# Surrogate-model predictions

| Formula | Space group | Theory | Effective mass of electrons [m0] |
|---|---|---|---|
| C6H12Br2GeSe2 | Cmc21, orthorhombic | ML-r²SCAN+rVV10 | 1.23 |